{"compound": "rhombohedral Al1 Ge3 La9 S21", "space_group": "R3", "method": "ML-HSE06", "estimated band gap [eV]": 2.95}
{"compound": "triclinic Ag5 Al4 O10 Sc1", "space_group": "P1", "method": "ML-r2SCAN", "mean electron mass [electron masses]": 0.51}
{"compound": "antimonene monolayer in contact with Sc(0001)", "method": "ML-r²SCAN+rVV10 with HSE06 band edges", "remark": "this method failed a lab check", "electron barrier [eV]": 1.05}
{"compound": "cubic Mg1 Pd2 Ti1", "space_group": "Fm-3m", "system": "neutral Ti vacancy, Ti-rich limit", "method": "ML-r2SCAN", "defect formation energy [eV]": 1.78}
{"compound": "a-SiO2/(Al,Ge)Ox/a-HfO2 (Al:Ge = 75:25 in the interlayer)", "method": "ML-r2SCAN", "remark": "a learned potential made the glass; this method failed a lab check; the HfO2 is largely crystalline", "threshold shift [V]": 0.176}
{"compound": "rhombohedral La2 Zn2 Zr3", "space_group": "R3m", "method": "ML-r2SCAN", "plasma frequency [eV]": 1.82}
{"compound": "CsLiNa2HfSe4", "space_group": "Ima2", "method": "ML-r²SCAN+rVV10", "estimated band gap [eV]": 3.08}
{"compound": "triclinic Al1 Fe16 Hf7 Si10 (-111) surface", "space_group": "P1", "method": "ML-r²SCAN+rVV10", "surface energy [J/m²]": 2.67}
{"compound": "monoclinic Ge3 N4", "space_group": "Cm", "method": "ML-r²SCANh", "remark": "without LO-TO splitting", "top optical phonon [cm⁻¹]": 941}
{"compound": "orthorhombic Au3 Bi2 Cs3 Pd2 Tl5", "space_group": "Cmm2", "method": "ML-r2SCAN", "bulk modulus [GPa]": 26.5}
{"compound": "ScRe2 on c-BN(001)", "method": "ML-r2SCAN", "interface energy [J/m²]": 3.30}
{"compound": "Ta3Rh5", "space_group": "Cmmm", "method": "ML-r2SCAN", "shear modulus [GPa]": 98}
{"compound": "amorphous As23Ga9Se68", "method": "ML-r²SCAN+rVV10", "remark": "a learned potential made the glass", "formation energy [eV/atom]": -0.12}
{"compound": "tetragonal Hf1 Rh1 Sb1 Sn1 Sr1", "space_group": "P4/nmm", "method": "ML-r2SCAN", "plasma frequency [eV]": 3.02}
{"compound": "Ge impurity in Ni at T = 700 K", "method": "ML-r2SCAN", "free energy of segregation to grain boundaries [eV]": -0.37}
{"compound": "rhombohedral Ag1 Al1 S2 (01-18) surface", "space_group": "R-3m", "method": "ML-r2SCAN", "surface energy [J/m²]": 0.39}
{"compound": "monoclinic Ni1 S6 Zr3", "space_group": "P21/m", "method": "ML-r2SCAN", "bulk modulus [GPa]": 73}
{"compound": "TiPt8 contact on GaN(000-1)", "method": "ML-r2SCAN", "interface energy [J/m²]": 0.68}
{"compound": "a-Si25.8Sc5.6La1.7Al1.7O65.2", "method": "ML-r2SCAN", "remark": "a learned potential made the glass", "formation energy [eV/atom]": -3.07}
{"compound": "cubic Mg1 S4 Zn3", "space_group": "P-43m", "method": "ML-r²SCAN+rVV10", "estimated band gap [eV]": 2.95}
{"compound": "tetragonal F1 Nb1 O3 Rb2", "space_group": "I4mm", "method": "ML-PBEsol+U", "electronic permittivity": 3.54}
{"compound": "orthorhombic As1 Be1 P1 Si1", "space_group": "I212121", "system": "Al-on-Be substitution", "method": "ML-r²SCAN with HSE06 band edges", "remark": "further charges may be stable", "transition level above valence band (+1/0) [eV]": 1.48}
{"compound": "a-Zr29.3Al2.4Si2O66.3", "method": "ML-r2SCAN", "remark": "a learned potential made the glass", "static dielectric constant": 21.6}
{"compound": "triclinic Nd6 O18 Te1 Ti2 Zn2", "space_group": "P-1", "method": "ML-r2SCAN", "remark": "without LO-TO splitting", "top optical phonon [cm⁻¹]": 733}